Values estimated by a neural network for possibly hypothetical materials.

[ML-DFT (r2SCAN)] La2Au15Ag2 (space group R-3m): minimum unscreened plasma frequency = 3.73 eV
[ML-r2SCAN+rVV10] EuGeF7 (space group P21/m): saturation magnetization = 0.543 T